All values below are estimates from a machine-learned model of what the named method would give, not calculations or measurements. Some random noise has been added.

System: a pair of adjacent defects in zinc-blende ZnS comprising interstitial Na and a single Cl interstitial; functional: ML-predicted HSE06; neutral-pair binding energy: about 3.4 eV.
Density functional theory with ML-predicted HSE06 puts the binding energy for a complex of Cl substituting for O and substitutional Br on the O site at nearest-neighbour separation in ZnO (P63mc) (remark: all defects neutral) at -0.3 eV.
Within ML-predicted HSE06, the defect-pair binding energy (all species neutral, positive for attraction) for the nearest-neighbour pair of the vanadium interstitial and the P_Al substitutional defect in AlN (P63mc) comes to about 0.8 eV.
Estimated neutral-pair binding energy for wurtzite AlN containing one Zn atom in an interstitial position and a single Na interstitial as nearest neighbours (ML-predicted HSE06): 2.0 eV.
As for the nearest-neighbour pair of Li substituting for Zn and a single F interstitial in zinc-blende ZnTe, the neutral-state binding energy with ML-predicted HSE06 comes out at 1.2 eV.
The short answer is that the ML-predicted HSE06 association energy (energy released on pairing, with all species neutral) for one Si atom in place of a host Se atom paired with S on the Se sublattice at nearest-neighbour distance in bulk 2H-WSe2 is 0.3 eV.
With the ML-predicted HSE06 functional, the complex binding energy (sum of the two neutral formation energies minus that of the neutral pair) for a defect pair in wurtzite GaN with Br at a site normally held by N next to the P_Ga substitutional defect works out to 0.2 eV.
Q: What is the ML-predicted HSE06 binding energy (energy released when two neutral defects form a neutral pair) for an extra Pd atom between lattice sites next to the Mg_Al substitutional defect in rhombohedral LaAlO3? A: 4.17 eV.
Within the ML-predicted HSE06 approximation, the association energy (energy released on pairing, with all species neutral) for Li substituting for B next to a single As vacancy in zinc-blende BAs takes the value about 2.9 eV.
With ML-predicted HSE06, the neutral-pair binding energy (positive when the pair is more stable than its separate neutral parts) for the 1NN complex of one S atom in an interstitial position with Cl substituting for O in La2O3 is 2.63 eV.
If ML-predicted HSE06 is used for the nearest-neighbour configuration of the O_N substitutional defect and substitutional Li on the Al site in wurtzite AlN (remark: all defects neutral), the resulting defect-pair binding energy is about 5.19 eV.
Result for a pair of adjacent defects in CaF2 (Fm-3m) comprising the W-on-Ca substitution and Bi occupying one F site, ML-predicted HSE06 level, binding energy (separated minus paired, all defects neutral): about 6.4 eV.
Estimated pair dissociation energy (energy needed to split the neutral pair into isolated neutral defects) for the Sb-on-C substitution paired with Hf on a host lattice site at nearest-neighbour distance in C (ML-predicted HSE06): about 0.8 eV.
Method: ML-predicted HSE06; property: pair binding energy; structure: C on the Se sublattice adjacent to the Mg-on-W substitution in monolayer WSe2 (remark: all defects neutral); value: 1.0 eV.
Property: neutral complex binding energy; system: a single Cu interstitial directly beside the Al_i defect in Y2O3 (Ia-3); ML-predicted HSE06 value: 0.8 eV.
For the Cu-on-In substitution and interstitial Zr on neighbouring sites in InGaAs2 (remark: all defects neutral), the pair binding energy at the ML-predicted HSE06 level of theory is about 2.12 eV.
